Values estimated by a neural network for possibly hypothetical materials.

TlMoReO6 in P312 / ML-HSE / predicted band gap 1.2 eV
melt-quenched amorphous (Y₂O₃)₀.₃₉(Nb₂O₅)₀.₃₄(La₂O₃)₀.₂₇ / ML-r²SCAN+rVV10 (remark: a learned potential made the glass) / formation energy -3.5 eV/atom
orthorhombic Li-Pt-Cu compound LiPt₅Cu₃ in Pmmm, orthorhombic / ML-r²SCAN / bulk modulus 199 GPa
a-Ni₆₄Ti₂₆Cu₁₀ / ML-r²SCAN (remark: a learned potential made the glass; the modulus is about 15% above a fully relaxed glass's) / Young's modulus 124 GPa